Approximate values from a learned model for materials that may not exist.

| Crystal | Functional | Remark | Effective work function (EWF) [eV] |
|---|---|---|---|
| crystalline Mo3Ru electrode on a-HfO2 | ML-DFT-r2SCAN | a learned potential made the glass; this method failed a lab check | 4.1 |
| In3Ti electrode on a-ZrO2 | ML-DFT-r2SCAN | a learned potential made the glass; this method failed a lab check | 3.9 |
| WZr on amorphous HfO2 with 7 O/nm² between them | ML-DFT-r2SCAN | a learned potential made the glass; this method failed a lab check | 3.6 |
| crystalline TaAlN2 electrode on a-HfO2, with 7 O/nm² at the interface | ML-DFT-r2SCAN | a learned potential made the glass; this method failed a lab check | 4.4 |
| HfW electrode on a-HfO2 | ML-DFT-r2SCAN | a learned potential made the glass; this method failed a lab check | 3.5 |
| crystalline Pd3HfC4 electrode on a-HfO2, with 4.5 O/nm² at the interface | ML-DFT-r2SCAN | a learned potential made the glass; this method failed a lab check | 4.3 |
| AgHf electrode on a-Al2O3 | ML-DFT-r2SCAN | a learned potential made the glass; this method failed a lab check | 3.8 |
| crystalline Ti3RhC4 electrode on a-HfO2, with 4.5 O/nm² at the interface | ML-DFT-r2SCAN | a learned potential made the glass; this method failed a lab check | 3.8 |